According to ML-r²SCAN, LiMn2IrPt2 (P4/mmm) has a plasma frequency of 3.74 eV. According to ML-r2SCAN with HSE06 band edges, ZrW2 on a CdS(0001) substrate (remark: this method failed a lab check) has an electron barrier of -0.31 eV. According to ML-HSEsol, MgSr2P2 (Cmc21, orthorhombic) has an electronic permittivity of 6.72. According to ML-r²SCAN, In dissolved in Ir at 900 K has a free energy of segregation to grain boundaries of -0.77 eV. At the ML-r²SCAN level, W3Nb (Fm-3m, cubic) shows a bulk modulus of 284 GPa. At the ML-r2SCAN+rVV10 level, Nb2MnS6 in bilayer form (remark: this method failed a lab check) shows a work of separation of 0.343 J/m². According to ML-r2SCAN+rVV10, Ce(001) on Ti-ended Ti3SiC2(0001) (312 MAX structure) (remark: this method failed a lab check) has a work of separation of 3.10 J/m². According to ML-r2SCAN+rVV10, Zn–Zr–O glass (25.5 at.% Zn, 16.3 at.% Zr and 58.2 at.% O) (remark: a learned potential made the glass) has a formation energy of -2.57 eV/atom. According to ML-HSE, V2NbBaO8 (P-3m1, trigonal) has a predicted band gap of 0.00 eV. According to ML-r2SCAN+rVV10 with HSE06 band edges, 6H SiC(0001)B on P-4m2 Ga2AsP(100) [zincblende (110)] has a valence offset (film less substrate) of -1.08 eV. According to ML-r2SCAN+rVV10, Ag(001) bonded to TeO2(101) (paratellurite type) (remark: this method failed a lab check) has a work of separation of 0.59 J/m². According to ML-r²SCAN, Ni2Ga6Al15Ti2Y2 (101) (P-1, triclinic) has a work function of 4.19 eV. At the ML-r2SCAN+rVV10 level, ZrZn2Ge2 (Cmcm) shows a predicted band gap of 0.00 eV. At the ML-r2SCAN+rVV10 level, the bcc Li(110)/α-Mg3Sb2(10-11) interface (remark: this method failed a lab check) shows a work of separation of 0.99 J/m². According to an ML model of the study of adsorption in HSE06+D4 (starting from r2SCAN's structures), Sc3Si2B4 (10-10) (P-62m, hexagonal) has an adsorption energy of OH by HSE06+D4 of -2.24 eV. According to ML-r²SCAN, Y3Ti4N8 (P-1, triclinic) has an energy of formation of -1.79 eV/atom.